Y8Ho3Mg6In4Rh6 in P-6 | ML-r²SCAN | ε_2 at 0.5 eV excluding the intraband (Drude) term 77
LiIrTeO₆ in P3̄1c | ML-r²SCAN | ε_2 at 0.5 eV excluding the intraband (Drude) term 8.0